ML estimates for possibly hypothetical materials (not simulated directly)

Formula; Theory; Remark; ΦBn [eV]
hexagonal Ti2AlC(0001)/cation-ordered rock-salt Li3NbO4(110); ML-r²SCAN+rVV10 with HSE06 band edges; this method failed a lab check; 0.7
WC-type MoP(10-10)/columbite MgNb2O6(100); ML-r²SCAN+rVV10 with HSE06 band edges; this method failed a lab check; 3.5
C15 YPt2(110)/c-BN(110); ML-r²SCAN+rVV10 with HSE06 band edges; this method failed a lab check; 2.8
Im-3m Na(110) on I-42m NiSi3P4(100); ML-r²SCAN+rVV10 with HSE06 band edges; this method failed a lab check; 0.5